amorphous As-S-Ga (29 at.% S and 8 at.% Ga, balance As)
functional: ML-r²SCAN+D3
remark: a learned potential made the glass
formation energy per atom (ΔEf): -0.07 eV/atom

La2RuRh3Sb4 in P-4m2
functional: ML-DFT (r2SCAN)
unscreened plasma frequency: 3.30 eV

ScNiSi contact on Ga2AsSb(001)
functional: ML-r²SCAN with HSE06 band edges
remark: this method failed a lab check
Schottky barrier to the conduction band: -0.03 eV

BiCuS in P1, neutral S vacancy, S-rich
functional: ML-DFT (r2SCAN)
formation energy E_f: 1.61 eV

interface of β-Al0.75In0.25GaO3 with β-Al1.25Ga0.75O3, strained to β-Al1.5In0.25Ga0.25O3 (010)
functional: an ML model of a dielectric-dependent hybrid + SOC
remark: this method failed a lab check
conduction band step from β-Al0.75In0.25GaO3 to β-Al1.25Ga0.75O3: 0.86 eV

Mg3SiGeO7 in C2
functional: ML-DFT (r2SCAN)
average linear thermal expansion coefficient at 300 K: 7.7 ppm/°C

Fe3Mn2 in I4/mmm, (105)-oriented surface
functional: ML-r²SCAN+rVV10
vacuum work function: 4.63 eV

SrCaTeSe in Pmmn
functional: ML-r²SCAN+rVV10
me*: 0.40 m_e